Estimates, from a fitted model

Each compound, then its ML-estimated energy gap [eV]
Ag2As2MgS6, 2.07
Ag2GeHgS4, 1.82
WS0.25O1.75 (No. 92), 1.47
Ba0.05Eu1.95O3, 4.25
BCl3O9, 7.05
In0.31Al0.69As, 2.00
P0.8C0.2, 1.26
B3K3S10 (No. 2), 3.19
AsNaNb2Se10, 1.23
KV3(OsO6)2, 0.92
TlH6C3.8Na0.2AsO4, 3.45
Fe2GeTi, 0.37
Al1.8Ga0.2SiPbSe6, 2.27
Zn(AsSe2)2, 1.49
Sr0.73Pr0.27GeO3, 4.70
LaP0.6As0.4, 0.43